BaCa3Pt4O12 in I4mm | ML-r2SCANh (remark: without LO-TO splitting) | highest phonon wavenumber at q = 0 (without LO–TO splitting) 694 cm-1
RbTl2InCl6 in R-3 | ML-r2SCAN+rVV10 (remark: without LO-TO splitting) | highest phonon wavenumber at q = 0 (without LO–TO splitting) 279 cm-1
DyCrSeO6 in P-31c | ML-r2SCAN+U (remark: without LO-TO splitting) | highest phonon wavenumber at q = 0 (without LO–TO splitting) 749 cm-1
Mn3Cd6RuO14 in P-3 | ML-r2SCAN+U (remark: without LO-TO splitting) | highest phonon wavenumber at q = 0 (without LO–TO splitting) 696 cm-1